Approximate values from a learned model for materials that may not exist (not calculations)

crystal; symmetry; method; B/G ratio
NdB8Os2Ru6; Immm; ML-r²SCAN; 2.0
SbOSeS; P2_1/m, monoclinic; ML-r²SCAN+rVV10; 2.0
RaHf4MgSiSnN2; Pm, monoclinic; ML-r²SCAN; 1.7
Y8NiSe4S3; R-3m, rhombohedral; ML-r²SCAN; 1.7
ScAl4Si4Ni12Pt; P3m1, trigonal; ML-r²SCAN; 2.2
Hf4O5N2; Pmn2_1, orthorhombic; ML-r²SCAN; 2.1
CaCuTi2O6; P21/c; ML-r²SCAN; 2.0
Ca9(HTe)(OH)17; Cm, monoclinic; ML-r²SCAN+rVV10; 2.2